# Neural-network predictions for known or invented materials

When V3Si10Ni5Pt2 (Cm, no. 8) is calculated with ML-r²SCAN, the formation energy is -0.49 eV per atom.

We ran ML-r²SCAN on V2Ni3Rh3 (Pmmm, no. 47) and found that its formation energy is -0.30 eV per atom.

We ran ML-r²SCAN on Sr3GeO5 (I4cm, no. 108) and found that its formation energy is -2.76 eV per atom.

When Sc2Ti8Zn3Sn2N5 (Pmmm, no. 47) is calculated with ML-r²SCAN, the formation energy is -1.20 eV per atom.